Machine-learning estimates, not calculations

surrogate HSE06 run on rutile titanium dioxide in P42/mnm, N incorporated on the O sublattice neighboring Na incorporated on the Ti sublattice (remark: shallow levels aren't counted) finished: (2+/+) CTL below the CBM = 1.69 eV
ML-estimated HSE06 run on InGaZnO4 (IGZO) in P2/m, S incorporated on the O sublattice neighboring an interstitial Mn atom, compositionally ordered alloy (remark: shallow levels aren't counted) finished: (3+/2+) CTL above the VBM = 1.12 eV